Machine-learning estimates, not calculations

tetragonal Ta2Se (001) on a hexagonal CdS (10-10) substrate; ML-predicted r2SCAN+rVV10 (remark: this method failed a lab check: work of separation); W_sep 0.39 J m⁻²
orthorhombic RuB2 (001) on a cubic CuI (100) substrate; ML-predicted r2SCAN+rVV10 (remark: this method failed a lab check: work of separation); W_sep 1.7 J m⁻²
Cmcm YGe(010) on P3112 V6C5(0001); ML-predicted r2SCAN+rVV10; W_sep 3.28 J m⁻²
NaCl-type TbAs (100) on a tetragonal AgGaSe2 (110) substrate; ML-predicted r2SCAN+rVV10 (remark: this method failed a lab check: work of separation); W_sep 0.66 J m⁻²
tetragonal FePt (001) on an orthorhombic ZrPtGe (001) substrate; ML-predicted r2SCAN+rVV10; W_sep 4.31 J m⁻²
K (110)/C-terminated Ti3AlC (001) (antiperovskite structure); ML-predicted r2SCAN+rVV10 (remark: this method has passed no lab check, and failed one on pairs that react); W_sep 0.72 J m⁻²
face-centered cubic Pt (111) on a tetragonal ZrS (001) substrate; ML-predicted r2SCAN+rVV10; W_sep 3.15 J m⁻²
rhombohedral NiS (11-20) on a cubic AuZn (111) substrate; ML-predicted r2SCAN+rVV10; W_sep 1.44 J m⁻²
I41md NbP(101) on Pm-3m PrHg(100); ML-predicted r2SCAN+rVV10; W_sep 3.19 J m⁻²
cubic NiMnSb (100) on a hexagonal LaGa2 (10-12) substrate; ML-predicted r2SCAN+rVV10; W_sep 2.61 J m⁻²
cubic LaPb3 (111) on a tetragonal Pt2Si (101) substrate; ML-predicted r2SCAN+rVV10; W_sep 2.16 J m⁻²
TiAl3-type NbGa3 (101) on a trigonal GaAsO4 (01-12) substrate; ML-predicted r2SCAN+rVV10 (remark: this method failed a lab check: work of separation); W_sep 1.6 J m⁻²
cubic LuPd (100) on a monoclinic CuAl (10-1) substrate; ML-predicted r2SCAN+rVV10; W_sep 3.08 J m⁻²
cubic Ge (100) on a tetragonal Ba2CaWO6 (110) substrate; ML-predicted r2SCAN+rVV10; W_sep 1.34 J m⁻²
tetragonal NbRu (111) on a rhombohedral SrNiF6 (11-20) substrate; ML-predicted r2SCAN+rVV10 (remark: this method failed a lab check: work of separation); W_sep 4.5 J m⁻²
Fd-3m LaRu2(100) on Pnma CoB(210); ML-predicted r2SCAN+rVV10; W_sep 3.63 J m⁻²
orthorhombic V3B4 (001) on a tetragonal Sr4P2O (101) substrate; ML-predicted r2SCAN+rVV10 (remark: this method failed a lab check: work of separation); W_sep 1.44 J m⁻²
orthorhombic Sr3As4 (010) on a tetragonal PtS (110) substrate; ML-predicted r2SCAN+rVV10; W_sep 1.56 J m⁻²
cubic Rb2Se (111) on an orthorhombic CsCuO (110) substrate; ML-predicted r2SCAN+rVV10; W_sep 0.38 J m⁻²
monoclinic Ca3V2O8 (11-2) on a tetragonal Cu2ZnGeSe4 (103) substrate; ML-predicted r2SCAN+rVV10; W_sep 0.74 J m⁻²
body-centered cubic Li (100) on a cubic Nb3Ge (110) substrate; ML-predicted r2SCAN+rVV10; W_sep 2.06 J m⁻²
cubic ZrB12 (100) on a rhombohedral LaAlO3 (01-12) substrate; ML-predicted r2SCAN+rVV10 (remark: this method failed a lab check: work of separation); W_sep 2.36 J m⁻²
I-4 Ni3P(110) on R3m KNO3(11-20); ML-predicted r2SCAN+rVV10 (remark: this method failed a lab check: work of separation); W_sep 0.63 J m⁻²
Pt (001)/V-terminated V3Si (111) (A15 structure); ML-predicted r2SCAN+rVV10 (remark: this method has passed no lab check, and failed one on pairs that react); W_sep 5.65 J m⁻²